Estimates, from a fitted model

For each compound: ML-estimated energy gap [eV]; ML-estimated polycrystalline Young's modulus [GPa]
Cd2.4Cu0.6NO0.396 = 1.01, 100
AlTeS2Cl5O2 = 3.17, 16
Ga8ZnBa3GeSe18 = 2.51, 54
Cd0.9Lu2Ga0.1S4 = 2.58, 69
La0.2Y1.8Se2O = 2.16, 90
MgS0.1O0.9 = 6.42, 260
CdSr6BaS8 = 3.46, 75
CuZn0.4Cd1.6InSe4 = 1.18, 53
I-42m AsCsNa2S4 = 3.03, 22
Mg1.9Ba0.1PN3 = 4.87, 220
InZn3Se4I = 2.39, 50
SmK7B3NO12 = 4.00, 45
Be4Cs2B4S11 = 4.01, 48
Ti0.3Si0.7O = 1.10, 160
F-43m Zn0.98Be0.02S = 3.71, 90
Tm2SeO5 = 4.62, 120